A fitted model's guesses.

Compound, Space group, System, Functional, Remark, Result
strontium titanium tungsten oxide (Sr4Ti3W2O13), Fm-3m, (221) face, ML-r2SCAN, -, work function 3.2 eV
amorphous Ta61Si22Ti9Ga8 oxide, -, -, ML-r2SCAN+rVV10, a learned potential made the glass, density 5.9 g/cm³
TlCa2Cs3P4O14, P1, -, ML-r2SCAN, -, hole mass 9 m_e
Ti4Ga2NaKO12, P-1, -, ML-r2SCAN+rVV10, -, shear modulus 36 GPa
amorphous Al0.5Nb0.25B0.25O1.75, -, -, ML-r2SCAN+rVV10, a learned potential made the glass, density 3.4 g/cm³
lanthanum bismuth telluride (La5Bi4Te), Immm, -, ML-r2SCAN, -, formation energy -1.4 eV/atom
Tb2OC, C2/m, -, ML-PBEsol, -, formation energy -1.8 eV/atom
LiSiAsTe, P1, -, ML-HSE06, -, electronic permittivity 7.3
copper chromium oxide (CuCrO4), P-1, (001) face, ML-r2SCAN+U, -, surface energy 0.3 J/m2
Y2Sc5SnTeO, P4/mmm, -, ML-r2SCAN+rVV10, -, plasma frequency 2.9 eV
Ba-Cd-Al compound BaCd2Al, Pnma, (001) face, ML-r2SCAN, -, work function 2.9 eV
PtSb on SiGe(001), -, -, ML-r2SCAN with HSE06 band edges, this method failed a lab check, electron barrier 0.8 eV
monolayer HfSe2 on NbSe2, -, -, ML-r2SCAN+rVV10 with HSE06 band edges, this method failed a lab check, electron barrier 0.9 eV
NiPd6Sb, Pmma, -, ML-r2SCAN, -, plasma frequency 3.1 eV
4H-SiC(0001)/TaPd2 interface, -, -, ML-r2SCAN with HSE06 band edges, this method failed a lab check, electron barrier 1.4 eV
Ta3Gd3NaRb2K3O15, P3m1, -, ML-r2SCAN, -, hole mass 3 m_e